Estimated by a model fitted to DFT

Fm-3m ZrO2(110) on Fm-3m RbCl(100) by ML-estimated r2SCAN+rVV10 -> work of separation 0.4 J/m²